These calculated values have been blurred a little, so none is exact

[approximate HSE06 hybrid DFT] baddeleyite-type hafnium oxide, Vac_Hf defect (remark: the host may rearrange around v_Hf(-1); v_Hf(-4) may not be converged): (−1/−4) defect level above the top of the valence band = 1.91 eV